We used a machine-learned model to estimate what the named method would give for every value below; these are not calculations or measurements. Some random noise has been added.

For the Zn_i defect as a nearest neighbour of Zr at a site normally held by Si in SiGe, ordered as zinc blende (the real alloy is random) (remark: all defects neutral), estimated HSE06 gives the pairwise binding energy as 2.7 eV.
Result for the nearest-neighbour pair of an extra B atom between lattice sites and substitutional Al on the Si site in SiGe, estimated HSE06 level, pair binding energy (energy of the isolated neutral defects minus that of the neutral pair): 1.66 eV.
Question: For an extra Fe atom between lattice sites held at a vacancy with two In on neighbouring lattice sites in Si, what is the sequential binding energy (energy with which the preformed neutral cluster holds one further neutral interstitial) in estimated HSE06? Answer: 2.1 eV.
The short answer is that the estimated r2SCAN interfacial segregation energy for Ge on the Si sublattice at the boundary between Si(111) and a film of BeAu (remark: an idealized interface) is about 0.1 eV.
The value we adopt for the estimated r2SCAN+rVV10 separation energy per unit area (after relaxation, impurity kept on the side that minimizes the energy) of the Ga(010)/rutile-type MgF2(100) stack with H impurities at 1.4e15 cm⁻² between the layers (remark: this method failed a lab check: a work of adhesion's change between two substrates) is about 0.2 J/m².
The estimated HSE06 result for the binding energy (separated minus paired, all defects neutral) of the C_N substitutional defect next to a single Ag atom replacing Ga in wurtzite GaN is 0.7 eV.
